Neural-network predictions for known or invented materials (not simulated directly).

formula & space group & method & predicted bandgap energy [eV] \\
\hline
Ca$_3$Ge$_2$Ga$_9$ & R-3m & ML-OFR2 & 0.0 \\
Cs3LiHg2F9 & P-3m1 & ML-r2SCAN meta-GGA & 0.0 \\